Machine-learning estimates for materials that may not exist (not calculations):

crystal	space group	theory	coefficient α of the linear-in-k spin splitting in the conduction band [eV Å]
LiAcF4	P4/mmm	ML-r²SCAN + SOC	0.0000
C30H8Cl10N4	P2_1/c	ML-r²SCAN + SOC	0.0000
TlCoO2(OH)2	Cm	ML-r²SCAN + SOC	0.0904
Ag2CdSiS4	Pna2_1	ML-r²SCAN + SOC	0.0500
Cs2W2O7	P2_1/c	ML-r²SCAN + SOC	0.0000
Cs2Zn3S4	Ibam	ML-r²SCAN + SOC	0.0000
K2Sr6Ta8MnV2O33	P21/c	ML-r²SCAN + SOC	0.0000
LiPSe4	Fmmm	ML-r²SCAN + SOC	0.0000
Cs5Rb3Mn3Tl6Br20	P21	ML-r²SCAN + SOC	0.1927
H18W5C15Br2O6	P2_1	ML-r²SCAN + SOC	0.1364
TaIrCuAl	F-43m	ML-r²SCAN + SOC	0.1307
Ca2TeS	Cm	ML-r²SCAN + SOC	0.0840
N18H13AgFP	P-1	ML-r²SCAN + SOC	0.0000
Li6Np2Pt3Br24	Ama2	ML-r²SCAN + SOC	0.0964
KAcBeF6	P2_1/m	ML-r²SCAN + SOC	0.0000
LuC4F15	P-1	ML-r²SCAN + SOC	0.0000
LaV3O9	P2_1/m	ML-r²SCAN + SOC	0.0000
TiP2O6Cl2	P-3m1	ML-r²SCAN + SOC	0.0000
CsKCa2Br6	R3	ML-r²SCAN + SOC	0.0740
RbLu(BH4)4	I41/a	ML-r²SCAN + SOC	0.0000
K2MoO4	Fddd	ML-r²SCAN + SOC	0.0000
Rb4AgSb2AuS8	P2_1/m	ML-r²SCAN + SOC	0.0000
BaAs	C2/m	ML-r²SCAN + SOC	0.0000
Cs5Na2Li2Bi3	P6_3/mmc	ML-r²SCAN + SOC	0.0000
CaSn2O5	Pbca	ML-r²SCAN + SOC	0.0000
FrP4O6Br	P6/mmm	ML-r²SCAN + SOC	0.0000
CuBeAlO3	R3m	ML-r²SCAN + SOC	0.0540
CsThSbTe	R3m	ML-r²SCAN + SOC	0.1639
Ba4N2ICl	R-3m	ML-r²SCAN + SOC	0.0000
CsBiMgSe3	P2_1/m	ML-r²SCAN + SOC	0.0000
Na2Ru(OH)6	P-3	ML-r²SCAN + SOC	0.0000
Rb2NiH4	I4/mmm	ML-r²SCAN + SOC	0.0000